Estimates from a network trained on simulations for known or invented materials (not first-principles results)

crystal & symmetry & system & theory & remark & result \\
\hline
Ba7SiO4(BO3)3Br & P63mc & at 300 K & ML-r2SCAN & - & κ$_{lat}$ without phonon-isotope scattering 0.87 W/(m·K) \\
MgAl$_2$SnAs$_4$ & I$\bar{4}$2m & (001) surface & ML-r2SCAN & - & E$_{vac}$ − E$_{VBM}$ 5.35 eV \\
CuPd$_2$Au$_2$ & I4/mmm & - & ML-r2SCAN & - & modulus of rigidity 40.2 GPa \\
NaSb3Te2 & P-3m1 & K on Sb's site & an ML model of the study of a defect (r2SCAN+rVV10, against HSE06's band edges, with one trapped carrier's self-interaction removed) & further charges may be stable & E$_f$(defect) at E$_F$ = (E$_V$ + E$_C$)/2 for the most favorable chemical potentials 1.15 eV \\
non-crystalline Ni$_{0.67}$N$_{0.16}$W$_{0.15}$Mo$_{0.02}$ & - & - & ML-r2SCAN & a learned potential made the glass; the modulus is about 15% above a fully relaxed glass's & E 139 GPa \\
LiCu$_2$NiSe$_4$ & Cm & - & ML-HSE06 & - & ΔH$_f$ -0.45 eV/atom \\
Sr$_4$ZnO$_5$ & C2/m & Zn$_{i}$ defect & ML-HSE06 & further charges may be stable & donor level (0/+1) above E$_v$ 3.48 eV \\
amorphous Ge21Si13Ga11Te46Se9 & - & - & an ML model of a learned potential & - & density ρ 4.77 g/cm3 \\